Estimates for ideal, clean interfaces

Q: What does surrogate r²SCAN+rVV10 give for CaPdF6(01-12) on a Ba3MgNb2O9(0001) substrate?
A: The ideal work of separation is 0.89 J/m^2.

Q: What does surrogate r²SCAN+rVV10 give for NbPd3(001) on a PbCl2(100) substrate (remark: this method failed a lab check: work of separation)?
A: The ideal work of separation is 1.53 J/m^2.

Q: What does surrogate r²SCAN+rVV10 give for P63/mmc Ti(10-10) on P63/mmc SrIn2P2(0001) (remark: this method failed a lab check: work of separation)?
A: The ideal work of separation is 2.9 J/m^2.

Task: estimate the surrogate r²SCAN+rVV10 result for Pd(001) on CaSnO3(001) (orthorhombic perovskite structure) (remark: this method failed a lab check: a work of adhesion's change between two substrates).
Answer: ideal work of separation 1.59 J/m^2

Q: What does surrogate r²SCAN+rVV10 give for MgTi2O5(110) on an YTaO4(001) substrate?
A: The ideal work of separation is 1.34 J/m^2.

Task: estimate the surrogate r²SCAN+rVV10 result for IrO2(110) on a Na4OI2(001) substrate (remark: this method failed a lab check: work of separation).
Answer: ideal work of separation 0.77 J/m^2

Task: estimate the surrogate r²SCAN+rVV10 result for Nb3S4(10-10) on a Ca3SiO(001) substrate (remark: this method failed a lab check: work of separation).
Answer: ideal work of separation 1.44 J/m^2

Task: estimate the surrogate r²SCAN+rVV10 result for InTe(100) on a SrTl(100) substrate.
Answer: ideal work of separation 1.58 J/m^2